| crystal | theory | rigid work of separation [J/m2] |
|---|---|---|
| monolayer α-In2Se3 (tetrahedral In down)/Ru(0001) interface | ML-r²SCAN+rVV10 | 2.20 |
| monolayer BiOI on Sn(100) | ML-r²SCAN+rVV10 | 0.30 |
| monolayer PbI2/Ag(100) interface | ML-r²SCAN+rVV10 | 0.40 |
| monolayer BiOI/Cu3Au(111) interface | ML-r²SCAN+rVV10 | 0.47 |
| monolayer ZrNCl/Nb(110) interface | ML-r²SCAN+rVV10 | 0.78 |
| monolayer SnS2/Ru(10-11) interface | ML-r²SCAN+rVV10 | 7.18 |
| monolayer PtSe2/Tl(0001) interface | ML-r²SCAN+rVV10 | 0.59 |
| monolayer GaTe/Ca2N interface | ML-r²SCAN+rVV10 | 1.48 |